Estimates for ideal, clean interfaces

[ML-r2SCAN+rVV10] Pm-3m ZrRu(110) on P-31c Ti3O(0001): work of separation = 4.28 J/m²
[ML-r2SCAN+rVV10] Cu2GeS3(010)/CaCN2(01-12): work of separation = 0.96 J/m²
[ML-r2SCAN+rVV10] Ni3Si(100)/KMgF3(100) (remark: this method failed a lab check: work of separation): work of separation = 0.78 J/m²
[ML-r2SCAN+rVV10] Ir3Ge7(110)/KNdS2(0001) (remark: this method failed a lab check: work of separation): work of separation = 0.44 J/m²
[ML-r2SCAN+rVV10] Fm-3m Pt(110) on Fm-3m CaF2(111) (remark: this method failed a lab check: work of separation): work of separation = 0.49 J/m²
[ML-r2SCAN+rVV10] TaMoN(001)/Ti2O3(11-20): work of separation = 1.96 J/m²
[ML-r2SCAN+rVV10] Ir4Si5(001)/Fe3O4(100): work of separation = 2.23 J/m²
[ML-r2SCAN+rVV10] P63/mmc K3Sb(0001) on I4/mcm BaTe2(101): work of separation = 0.75 J/m²
[ML-r2SCAN+rVV10] Pnma Cr3C2(001) on Immm RbO(011) (remark: this method failed a lab check: work of separation): work of separation = 0.58 J/m²
[ML-r2SCAN+rVV10] RbBr(100)/Cu2ZnGeS4(001): work of separation = 0.32 J/m²
[ML-r2SCAN+rVV10] TiW(110) [bcc (110)]/Ba2ZnAs2(010) (remark: this method failed a lab check: work of separation): work of separation = 1.41 J/m²
[ML-r2SCAN+rVV10] LaSe(100)/NiMnSb(110): work of separation = 1.49 J/m²
[ML-r2SCAN+rVV10] Pd3Sn(110)/Sr3GeO(100) (remark: this method failed a lab check: work of separation): work of separation = 2.27 J/m²
[ML-r2SCAN+rVV10] Fd-3m HfMo2(110) on F-43m ErAuSn(110) (remark: this method failed a lab check: work of separation): work of separation = 3.24 J/m²
[ML-r2SCAN+rVV10] CuZn(110) on top of Ca-terminated CaTiO3(010) (remark: this method failed a lab check: a work of adhesion's change between two substrates): work of separation = 0.86 J/m²
[ML-r2SCAN+rVV10] AlB2-type YSi2(11-20)/cubic BN(110) (remark: this method failed a lab check: work of separation): work of separation = 0.92 J/m²